Estimated by a model fitted to DFT

## P21/c Pd7Se2(10-1) on Fm-3m VN(100)
ML-predicted r2SCAN+rVV10 results
interface separation energy: 1.69 J/m^2